non-crystalline Bi–Sc–Si–O (28.1 at.% Bi, 5.8 at.% Sc, 5.1 at.% Si and 61 at.% O) | ML-r2SCAN+rVV10 (remark: a learned potential made the glass) | density: 7.36 g/cm³